Machine-learning estimates, not calculations

Task: estimate the surrogate r2SCAN+rVV10 result for a palladium diantimonide (111) [Pa-3]/Ta₂GaC(0001) [P6₃/mmc] junction.
Answer: work of separation W_sep 3.23 J m⁻²

Q: What does surrogate r2SCAN+rVV10 give for a TmTl(111) [Pm-3m]/yttrium dodecaboride (111) [Fm-3m] junction?
A: The work of separation W_sep is 3.32 J m⁻².

Q: What does surrogate r2SCAN+rVV10 give for an ErMg(100) [Pm-3m]/TaRu(110) [P4/mmm] junction?
A: The work of separation W_sep is 3.35 J m⁻².

Task: estimate the surrogate r2SCAN+rVV10 result for Ia-3d Y3Al5O12(100) on Pnnm FeP2(101).
Answer: work of separation W_sep 1.08 J m⁻²

Q: What does surrogate r2SCAN+rVV10 give for Fm-3m Ir(111) on Pbcn AlTaO4(010) (remark: this method failed a lab check: work of separation)?
A: The work of separation W_sep is 1.42 J m⁻².

Task: estimate the surrogate r2SCAN+rVV10 result for a CoSn(20-21) [P6/mmm]/zirconium diboride (0001) [P6/mmm] junction.
Answer: work of separation W_sep 3.87 J m⁻²

Q: What does surrogate r2SCAN+rVV10 give for a titanium disilicide (111) [Fddd]/LaRh(001) [Cmcm] junction?
A: The work of separation W_sep is 3.01 J m⁻².

Task: estimate the surrogate r2SCAN+rVV10 result for a Nb₅Te₄(100) [I4/m]/Bi₄Se₃(0001) [R-3m] junction.
Answer: work of separation W_sep 0.28 J m⁻²

Task: estimate the surrogate r2SCAN+rVV10 result for an Y₃Ge₅(011) [Fdd2]/SrPd₂(100) [Fd-3m] junction.
Answer: work of separation W_sep 2.57 J m⁻²

Q: What does surrogate r2SCAN+rVV10 give for a TbMg(100) [Pm-3m]/Ti₆O(0001) [P-31c] junction?
A: The work of separation W_sep is 2.97 J m⁻².

Q: What does surrogate r2SCAN+rVV10 give for a titanium nitride (100) [Fm-3m]/CZTS(100) [I-4] junction (remark: this method failed a lab check: work of separation)?
A: The work of separation W_sep is 1.01 J m⁻².

Task: estimate the surrogate r2SCAN+rVV10 result for P63mc GaN(0001)A on Fm-3m Rb2S(111).
Answer: work of separation W_sep 0.54 J m⁻²

Task: estimate the surrogate r2SCAN+rVV10 result for an antimony(0001) [R-3m]/barium orthoplumbate (110) [I4/mmm] junction (remark: this method failed a lab check: work of separation).
Answer: work of separation W_sep 0.64 J m⁻²

Q: What does surrogate r2SCAN+rVV10 give for a TiRe(110) [Pm-3m]/lanthanum hafnate (110) [Fd-3m] junction (remark: this method failed a lab check: work of separation)?
A: The work of separation W_sep is 1.31 J m⁻².

Task: estimate the surrogate r2SCAN+rVV10 result for a silver hexafluorotantalate (001) [P4₂/mcm]/Ca₂ZnN₂(001) [I4/mmm] junction.
Answer: work of separation W_sep 1.15 J m⁻²

Q: What does surrogate r2SCAN+rVV10 give for CuPd(110) deposited on rock salt-type magnesium oxide (110) (remark: this method failed a lab check: a work of adhesion's change between two substrates)?
A: The work of separation W_sep is 2.01 J m⁻².